Every entry in this file is a machine-learned estimate of what the listed functional would return, not a calculated or measured result. Some random noise has been added.

Method: estimated DFT (r2SCAN); property: segregation energy (best interface site versus semiconductor bulk, negative values favour pile-up); structure: an interface between Sr and Si(111) containing Ru at an interstitial site (remark: an idealized interface); value: about -2.3 eV.
Turning to the Sr/Si(110) heterointerface hosting the Al_i defect (remark: an idealized interface), the estimated DFT (r2SCAN) segregation energy amounts to about -2.47 eV.
As for the In-on-Si substitution at an interface site in the PtGe2 (CaCl2 type)/Si(100) stack (remark: an idealized interface), the segregation energy per dopant atom with estimated DFT (r2SCAN) comes out at about -1.27 eV.
What does estimated DFT (r2SCAN) give for the dopant segregation energy (best interface site relative to the semiconductor interior, negative if the interface is preferred) of an interface between Ti0.8Zr0.2O2 and Ge(100) containing a single Zn atom replacing Ge (remark: an idealized interface; a learned potential made the glass)? about -0.1 eV.
Based on estimated DFT (r2SCAN), the interfacial dopant segregation energy for the B_i defect at the interface that Si(100) forms with Zr0.7La0.3O1.85 (remark: an idealized interface; a learned potential made the glass) is estimated at -2.3 eV.
[estimated DFT (r2SCAN)] The best-site segregation energy for the TiO2/Si(100) heterointerface hosting Bi occupying one Si site (remark: an idealized interface; a learned potential made the glass) is about -0.6 eV.
For the VGe2/Si(100) interface with a substitutional S atom (remark: an idealized interface), the energy of segregation (dopant at the optimal interface site minus dopant in the semiconductor) expected from estimated DFT (r2SCAN) is about -2.1 eV.
In the estimated DFT (r2SCAN) description of Ru at an interstitial site at the boundary between Ge(111) and a film of Yb (remark: an idealized interface), the segregation energy per dopant atom is -2.03 eV.
At the estimated DFT (r2SCAN) level, the segregation energy per atom (most stable interface position minus a position inside the semiconductor) for interstitial S at the Ge(110) face beneath a layer of Mo3Ge (A15) (remark: an idealized interface) is -2.01 eV.
Next is Be on the Si sublattice where HfH2 meets Si(100) (remark: an idealized interface), where estimated DFT (r2SCAN) puts the energy of segregation (dopant at the optimal interface site minus dopant in the semiconductor) at -2.1 eV.
Modelling an interface between Cu and Si(111) containing interstitial Fe (remark: an idealized interface) with estimated DFT (r2SCAN), one finds that the segregation energy (negative when the best interface site is more stable than a site inside the semiconductor) is -1.82 eV.
With the estimated DFT (r2SCAN) functional, the bulk-to-interface transfer energy (dopant energy at the best interface site minus that in the semiconductor) for a single N atom replacing Si at an interface site in the ZrSi2 (C49)/Si(110) stack (remark: an idealized interface) works out to about -1.5 eV.
What does estimated DFT (r2SCAN) give for the best-site segregation energy (interface minus semiconductor interior) of interstitial F at the PtGe2 (CaCl2 type)/Si(100) interface (remark: an idealized interface)? about -1.0 eV.
We consider one Te atom in place of a host Ge atom in the interfacial region of NiSi/Ge(111) (remark: an idealized interface), for which the estimated DFT (r2SCAN) segregation energy (final minus initial energy as the dopant leaves the semiconductor interior for the best interface site) is -2.5 eV.
Note on one Zn atom in place of a host Ge atom at an interface site in the VSi2/Ge(100) stack (remark: an idealized interface): solute segregation energy (energy with the dopant at its preferred interface site less that with it in the semiconductor) with estimated DFT (r2SCAN) is -0.7 eV.
